Machine-learning estimates, not calculations

alpha-aluminum(III) oxide, Zn<sub>Al</sub>–C<sub>i</sub> | ML-estimated HSE06 (remark: shallow levels aren't counted) | transition level (3+/+) below E<sub>c</sub> 5.42 eV